Machine-learning estimates, not calculations

Calculations on Im-3m Mo(111) on P6/mmm AlB2(0001) with ML-estimated r2SCAN+rVV10 yield an ideal work of separation of 4.25 J/m^2.
With ML-estimated r2SCAN+rVV10, we obtain for PtTe$_2$ (0001)/LuN (100) (remark: this method failed a lab check: work of separation) an ideal work of separation of 0.84 J/m^2.
Calculations on Ni$_2$B (101)/Sc$_2$C (0001) with ML-estimated r2SCAN+rVV10 yield an ideal work of separation of 3.95 J/m^2.
With ML-estimated r2SCAN+rVV10, we obtain for TiB$_2$ (0001)/t-ZrO$_2$ (001) (remark: this method failed a lab check: work of separation) an ideal work of separation of 3.5 J/m^2.
Calculations on VP (10$\bar{1}$0)/MgF$_2$ (100) with ML-estimated r2SCAN+rVV10 (remark: this method failed a lab check: work of separation) yield an ideal work of separation of 0.24 J/m^2.
Calculations on HfGe$_2$ (010)/Ag$_2$F (10$\bar{1}$0) with ML-estimated r2SCAN+rVV10 yield an ideal work of separation of 2.43 J/m^2.
With ML-estimated r2SCAN+rVV10, we obtain for Cmcm ZrGe2(010) on Fm-3m Au(110) an ideal work of separation of 2.41 J/m^2.
With ML-estimated r2SCAN+rVV10, we obtain for Pt (100)/CoAl (110) an ideal work of separation of 5.08 J/m^2.
Calculations on Cmcm CaTi2O4(021) on R3m MoS2(0001) with ML-estimated r2SCAN+rVV10 (remark: this method failed a lab check: work of separation) yield an ideal work of separation of 1.59 J/m^2.
Calculations on cubic TaN (100)/TaAs (103) with ML-estimated r2SCAN+rVV10 yield an ideal work of separation of 2.08 J/m^2.
With ML-estimated r2SCAN+rVV10, we obtain for TaNi$_2$ (110)/NbRh$_3$ (110) an ideal work of separation of 5.02 J/m^2.
With ML-estimated r2SCAN+rVV10, we obtain for WC (10$\bar{1}$1)/MgBr$_2$ (0001) (remark: this method failed a lab check: work of separation) an ideal work of separation of 0.38 J/m^2.
Calculations on ScAs (100)/PbI$_2$ (0001) with ML-estimated r2SCAN+rVV10 (remark: this method failed a lab check: work of separation) yield an ideal work of separation of 0.26 J/m^2.
Calculations on HfSiS (001)/Th$_2$N$_2$Te (102) with ML-estimated r2SCAN+rVV10 (remark: this method failed a lab check: work of separation) yield an ideal work of separation of 0.51 J/m^2.
Calculations on ThSe (100)/V$_3$B$_4$ (110) with ML-estimated r2SCAN+rVV10 yield an ideal work of separation of 2.62 J/m^2.
Calculations on ThGe (100)/cubic CdS (110) with ML-estimated r2SCAN+rVV10 (remark: this method failed a lab check: work of separation) yield an ideal work of separation of 1.01 J/m^2.